## Rb₂NaRhF₆ (Fm3̄m, cubic)
ML-r²SCAN results
largest gap in the phonon spectrum: 158 cm-1

## CaFeCr₄O₈ (F4̄3m, cubic)
ML-r²SCAN results
site magnetic moment (max.): 3.24 μ_B

## HfNi₆Sn (P4/mmm, tetragonal)
ML-r²SCAN results
interband imaginary permittivity ε″ at 2 eV: 23.8

## Ni(OH)F (R3m, rhombohedral)
ML-r²SCAN results
electron density-of-states effective mass: 1.56 m_0

## CaW (Cmmm, orthorhombic)
ML-r²SCAN results
interband imaginary permittivity ε″ at 2 eV: 13.4

## Sc₂HfMn₃ (P4/mmm, tetragonal)
ML-r²SCAN results
atomization energy per atom with SOC: 4.01 eV per atom

## Ca₄ScSe₅ (I4/mmm, tetragonal)
ML-r²SCAN+rVV10 results
rms Fermi velocity ⟨v_F²⟩^(1/2): 4.43 ×10⁵ m/s

## Mn₄PTe₅ (C2/m, monoclinic)
ML-r²SCAN results
hyperbolic bandwidth: 0.000 eV

## Bi₂S₃ (R3m, rhombohedral)
ML-r²SCAN+rVV10 and r²SCAN results
average longitudinal optical (LO) phonon energy: 27.8 meV

## Mg₆Te₄SeS (Cc, monoclinic), at 300 K
ML-r²SCAN results
wavenumber below which vibrational modes carry 90% of the heat current: 72.4 cm-1

## HfCrS₆ (P1̄, triclinic)
ML-rev-vdW-DF2 results
mass density: 4.40 g/cm^3

## Ba₂PdAu₃Ga₄ (P4̄m2, tetragonal)
ML-r²SCAN results
lowest bulk plasmon energy: 10.9 eV